amorphous Ge33As7S60 by ML-r2SCAN with HSE06's shift (remark: a learned potential made the glass; this method failed a lab check) → predicted Tauc gap 2.0 eV